Formula	Symmetry	Case	Functional	Remark	Result
BaAlH4I	C2/m	(201) surface	ML-r²SCAN+rVV10	-	surface energy 0.30 J/m²
Au1 Er1 Mg1	No. 189	neutral missing Mg atom, Mg-rich conditions	ML-r2SCAN meta-GGA	-	defect formation energy 1.50 eV
AlC3 glass (1.898 g/cm3)	-	-	ML-r²SCAN+rVV10	a learned potential made the glass	formation energy 0.44 eV/atom
stannite Ag2CdSnSe4	-	I interstitial defect	an ML model of the study of a defect (r²SCAN, against HSE06's band edges)	further charges may be stable	defect's formation energy in mid-gap, under the growth that favours it 2.20 eV
zinc-blende ZnTe(110)/cubic SiC2N4(100) interface, fit 2	-	-	ML-r²SCAN+rVV10	this method failed a lab check	work of separation 0.69 J/m²
B3ScO6	P-1	N on O's site	ML-r²SCAN with HSE06 band edges	further charges may be stable	transition level above valence band (0/-1) 2.80 eV
Li1 S3 Th1 Tl1	No. 63	-	ML-r²SCAN+rVV10	-	bulk modulus 33.4 GPa
O9 Ta3 Y1	No. 11	Ag interstitial defect	an ML model of the study of a defect (r²SCAN, against HSE06's band edges)	further charges may be stable	defect's formation energy in mid-gap, under the growth that favours it 0.90 eV